Estimates, from a fitted model

# ML-estimated Debye temperature θ_D [K]; ML-estimated average volume per atom [Å³]; ML-estimated enthalpy of formation [eV atom⁻¹]
NiHf3Al | 284 18.58 -0.43
YNdS2O | 328 20.2 -2.95
Bi2Co3PtO8 | 319 12.20 -1.19
NiMo3 | 425 14.41 -0.02
SnSeTe | 164 28.9 -0.30
NbO2Ni | 441 11.26 -1.96
LaSbSeSO | 223 23.1 -1.87
La2AlCo2 | 225 21.4 -0.24
CeB2Ag2 [Fddd] | 284 15.78 -0.25
ZrZnSi | 496 16.63 -0.71
Cs5Te3 | 105 49.0 -1.17
K2AgCo5H10O19 | 311 11.36 -1.02
La5Tl3Ag | 153 30.8 -0.49
K2S0.78Se0.22 | 235 34.5 -1.33
RbV2InHBO9 | 374 13.51 -2.25
Nb3Cu | 309 16.61 0.00
YbCo2Ge2 | 309 15.80 -0.55
Au2Pb0.92Ga0.08 | 135 20.5 -0.04
AsPS3 | 195 24.4 -0.24
ZnCr3Ir | 422 13.23 -0.13
BaNiGe2Se6 | 197 25.6 -0.76
Sr2CuTe0.39W0.61O6 | 385 12.48 -2.38
Eu4Cr2In2Sb2O15 | 395 13.04 -2.57
CdAg2SnSe4 | 167 27.4 -0.38
InAu2 | 157 18.60 -0.16
Nd0.96Lu0.04 | 163 33.9 -0.05
BaSiNi [P213] | 256 23.4 -0.54
CoGeAu | 256 14.38 -0.07
Nb0.2Zr0.8 | 193 22.1 -0.05
Eu11Hg6As12 | 190 26.7 -0.99
FIr2 | 267 13.70 -0.26
VCrP | 596 12.22 -0.70